InBiAl$_2$S$_6$ (space group C2/c, No. 15) was studied in ML-r2SCAN shifted to the HSE06 gap, where its optical anisotropy Δn in the long-wavelength limit equals 0.100.
LiCr(SO4)2 (space group P-3) was studied in ML-r2SCAN+U shifted to the HSE06 gap, where its optical anisotropy Δn in the long-wavelength limit equals 0.0087.